Machine-learning estimates, not calculations

compound	functional	remark	work of separation [J/m²]
orthorhombic CoB(110) with a cubic Fe(110) overlayer	surrogate r2SCAN+rVV10	-	4.6
bcc Na(110) with a cubic ScPd3(111) overlayer	surrogate r2SCAN+rVV10	-	1.5
tetragonal TeO2(100) with a rhombohedral HgIn(01-12) overlayer	surrogate r2SCAN+rVV10	this method failed a lab check: work of separation	0.8
tetragonal CrO2(100) with a hcp Lu(0001) overlayer	surrogate r2SCAN+rVV10	-	4.3
Fm-3m Pd(100) on Pnma PdGe(111)	surrogate r2SCAN+rVV10	-	3.7
tetragonal ZrO2(101) with an orthorhombic Pt2Ge3(100) overlayer	surrogate r2SCAN+rVV10	this method failed a lab check: work of separation	1.1
cubic Ge(111) with a rhombohedral KPrTe2(0001) overlayer	surrogate r2SCAN+rVV10	-	0.3
P6/mmm NdGa2(10-11) on Pnma AlO2H(100)	surrogate r2SCAN+rVV10	this method failed a lab check: work of separation	0.7